Estimates, from a fitted model

Columns: ML-estimated band gap E_g [eV]; ML-estimated Young's modulus [GPa]
Rb2B2Pd 1.81, 35.1
Rb2Zr0.96Ti0.04Cl4Br2 3.25, 20.1
BAs0.7Sb0.3 [F-43m] 1.61, 254
Na4AuBO5 2.58, 59
Na0.96Cu0.04PrSe2 2.19, 59
Ag9Bi13Te24 0.12, 47.8
CoHgCl4 3.40, 22.1
GeTeS 1.58, 29.2
Sb2Te1.4Se1.6 0.37, 45.6
Ca0.3Ba0.7S3 2.57, 52
Li4.5Cr0.5SeO6 3.00, 102
Se0.6O0.4 2.66, 25.0
VH6NO4 3.71, 34.4
Si0.95Ge0.05O2 8.18, 92
Bi1.71Sb0.29YO4Cl 2.30, 96
CdIn2PtI12 1.60, 18.3
Ba0.6Sr0.4Al2B2O7 6.02, 89
CsAlS2 4.70, 25.2
KBiTe2 0.58, 39.7
ZnSiAlN3 4.77, 304
Nd4GaBiS9 2.03, 77
monoclinic In4GeS7 [Pc] 2.32, 49.7
Zn0.77Cu0.23O2 2.46, 111
tetragonal Zn(AuSe)2 [I41/amd] 1.45, 43.0